* Ti₃MnFeAgSe₂O₁₅ in P2₁/c, no. 14: ML-hybrid DFT (HSE06) electronic contribution to the dielectric constant 4.3
* H₁₀C₁₃BrClO₃ in P4mm, no. 99, migration of the H vacancy, ion charge: 2, path: the easiest: ML-HSE06 on a learned potential's paths E_mig 0.7 eV
* NiCr₂SiO₆ in R3, no. 146: ML-r2SCAN+U bulk elastic modulus 241 GPa
* P6/mmm TaB₂(0001)/C2/m CuNbO₃(110) junction: ML-r2SCAN+rVV10 (remark: this method failed a lab check) interfacial work of separation 3.1 J/m^2
* Fd3̄m PrPt₂(111)/P4/ncc Sr₃SiO₅(110) contact: ML-r2SCAN+rVV10 with HSE06 band edges (remark: this method failed a lab check; 4f levels left out) Schottky barrier to the conduction band 2.1 eV
* ScAg₅Si₄ in Amm2, no. 38: ML-DFT (r2SCAN) modulus of elasticity in shear 32 GPa
* Fm3̄m ZrB₁₂(100)/Fm3̄m NdN(100) contact: ML-r2SCAN+rVV10 with HSE06 band edges (remark: this method failed a lab check; 4f levels left out) Schottky barrier to the conduction band -0.5 eV
* SbON in P2₁/c, no. 14, migration of the O vacancy, ion charge: -2, path: the easiest: ML-r2SCAN on a learned potential's paths E_mig 0.8 eV